Machine-learning estimates, not calculations

wurtzite GaN [P63mc], interstitial H next to interstitial Mn
functional: surrogate HSE06
remark: shallow levels aren't counted
Ec − ε(+4/+3): 3.05 eV

tetragonal SrTiO3, calcium substitutional on titanium adjacent to an iron substitutional on titanium
functional: estimated HSE06
remark: shallow levels aren't counted
ε(-1/-2) − Ev: 1 eV

zircon-type HfSiO4, carbon substitutional on oxygen adjacent to a native oxygen interstitial
functional: ML-estimated HSE06
remark: shallow levels aren't counted
Ec − ε(+4/+3): 5.17 eV

beta-Ga2O3 [C2/m], silicon substitutional on gallium adjacent to a silicon substitutional on gallium
functional: ML-estimated HSE06
complex binding energy for neutral defects (energy cost of separating the pair): -0.3 eV

GaAs, barium substitutional on gallium adjacent to a calcium substitutional on gallium
functional: estimated HSE06
remark: shallow levels aren't counted
Ec − ε(0/-1): 0.85 eV

α-quartz SiO2 [P3221], Fe on Si's site next to P on Si's site
functional: ML-HSE06
remark: shallow levels aren't counted
ε(0/-2) − Ev: 6.72 eV

cubic diamond (C), indium on a lattice site adjacent to nitrogen on a lattice site
functional: surrogate HSE06
remark: shallow levels aren't counted
ε(+1/0) − Ev: 0.41 eV

3C-SiC, nitrogen substitutional on carbon adjacent to an interstitial copper atom
functional: ML-estimated HSE06
remark: shallow levels aren't counted
Ec − ε(+2/0): 0.73 eV